* Bi6TlYTe6S6 [P2_1/m]: ML-r2SCAN with spin–orbit coupling r²SCAN energy gap with spin-orbit interaction 0.16 eV
* AuAcSbH [P3m1]: ML-r2SCAN with spin–orbit coupling r²SCAN energy gap with spin-orbit interaction 0.34 eV
* CaTe2 [Pnnm]: ML-r2SCAN with spin–orbit coupling r²SCAN energy gap with spin-orbit interaction 0.81 eV
* Tl2KFr3Br6 [C2/m]: ML-r2SCAN with spin–orbit coupling r²SCAN energy gap with spin-orbit interaction 3.63 eV